Estimated by a model fitted to DFT

RuGa$_2$(001) on top of RbF(100) was studied in ML-estimated r²SCAN+rVV10, where its interfacial work of separation equals 0.41 J/m2.